Output of a DFT surrogate.

[ML-r²SCAN] Os3 Pb1 Sc4 [Im3̄m]: E_f = -0.36 eV atom⁻¹